Learned estimates of DFT results for possibly hypothetical materials

## MgBe3Nb6Mo2W4Se24 (P4/nmm)
ML-r²SCAN+rVV10 results
formation energy: -0.84 eV/atom

## InGaFe2Co2Ni10 (R-3m)
ML-r2SCAN results
estimated band gap: 0.00 eV

## Al (Fm-3m), dilute Ir solute
ML-r2SCAN results
heat of solution from its element: -2.21 eV

## Re (P63/mmc), dilute Mn solute
ML-r2SCAN results
heat of solution from its element: 0.22 eV

## TaC(100)/single-layer GaSe
ML-r²SCAN+rVV10 results
unrelaxed work of separation: 0.61 J/m²

## yttrium (P6₃/mmc, no. 194), isolated Ag impurity
ML-r2SCAN results
heat of solution from its element: -0.04 eV

## GaSiTe₃ (C2/m, no. 12)
ML-r²SCAN and r²SCAN+rVV10 results
electronic permittivity: 10.1

## amorphous La49Si40B11 oxide
ML-r2SCAN results
remark: a learned potential made the glass
static dielectric constant: 14.0

## LuYRh2S8 (F222)
ML-r²SCAN+U results
hole mass: 1.41 m_e

## junction between InGaP (In content 56.25%) and AlP, coherently strained to (001)-oriented GaAs₀.₅P₀.₅
ML-HSE06 + SOC results
remark: this method failed a lab check
electron barrier from the first layer into the second: -0.46 eV

## AgCu₅Ba₃Li (P2₁/m, no. 11)
ML-r2SCAN results
formation energy: -0.03 eV/atom

## Pd₉TaY₂ (P4/mmm, no. 123), (212) facet
ML-r2SCAN results
work function: 4.17 eV

## amorphous In₆₃Ag₂₄Ge₁₃ (at.%)
ML-r²SCAN+rVV10 results
remark: a learned potential made the glass
formation energy: 0.08 eV/atom

## Cu₄Si₂SeS₅ (P1, no. 1)
ML-r²SCAN+rVV10 results
hole mass: 1.09 m_e

## Sc₄Lu₂SiS₅ (C2/m, no. 12)
ML-r2SCAN results
bulk modulus: 96 GPa

## PaBa₂O₃N (Immm, no. 71), (001) facet
ML-r2SCAN results
surface energy: 0.59 J/m2

## Ba4PO3F7 (P212121)
ML-r2SCAN results
hole mass: 20.4 m_e

## Mg4Te3Se (P2/m)
ML-r²SCAN+rVV10 results
bulk modulus: 53 GPa

## Os(0001)/YAlO₃(100) interface
ML-r²SCAN+rVV10 with HSE06 band edges results
electron barrier: 3.53 eV

## tetragonal CuGaS₂(101) contacted by hexagonal Sm(0001)
ML-r²SCAN+rVV10 with HSE06 band edges results
remark: this method failed a lab check; 4f levels left out
electron barrier: 0.74 eV

## junction between SrHf₀.₅Sn₀.₅O₃ and SrHf₀.₇₅Sn₀.₂₅O₃, coherently strained to (001)-oriented KTaO₃
an ML model of a dielectric-dependent hybrid + SOC results
remark: this method failed a lab check
electron barrier from the first layer into the second: -0.03 eV

## Zr3O (P63/mmc)
ML-r2SCAN results
estimated band gap: 0.00 eV

## CdInAlS₄ bilayer
ML-r²SCAN+rVV10 results
remark: this method failed a lab check
work of separation: 0.293 J/m²

## strontium tellurate (P2₁/c, no. 14)
ML-r²SCAN+rVV10 results
hole mass: 4.4 m_e